Estimates from a network trained on simulations for materials that may not exist.

Calculations on SrZr4Pd5 (P4/mmm) with ML-DFT-r2SCAN yield an E_f of -0.61 eV per atom.
With ML-DFT-r2SCAN, we obtain for a neutral vacant oxygen site in GeB2O4 (P2/c) (O-rich growth conditions) a formation enthalpy of 5.63 eV.
With ML-r2SCAN+rVV10, we obtain for K2Y2ZrSe6 (C2/m) a CBM effective mass of 0.76 m₀.
With ML-DFT-r2SCAN, we obtain for an amorphous SiO2/HfO2 gate stack with 50% In–50% P oxide dipole layer (remark: a learned potential made the glass; this method failed a lab check; the HfO2 is largely crystalline) a threshold voltage shift of -0.257 V.
Calculations on Mn2AsPO7 (Cmcm) with ML-DFT-HSE06 yield a high-frequency dielectric constant of 3.15.
Calculations on amorphous Nb0.9Dy0.1O1.75N0.44 on SiGe with ML-r2SCAN with hybrid band edges (remark: a learned potential made the glass; this method failed a lab check; 4f levels left out) yield a conduction band lineup (Nb0.9Dy0.1O1.75N0.44 measured from SiGe) of 0.24 eV.
With ML-DFT-HSE06, we obtain for tellurium tantalum oxynitride glass (Ta/(Te+Ta) = 0.14, N/(N+O) = 0.32) (remark: a learned potential made the glass) an estimated electronic gap counting tail states of 2.62 eV.
Calculations on the HfB2(10-11) (P6/mmm)/CaWO4(001) (I41/a) contact with ML-r2SCAN+rVV10 with HSE06 band edges (remark: this method failed a lab check) yield an n-type SBH of 1.00 eV.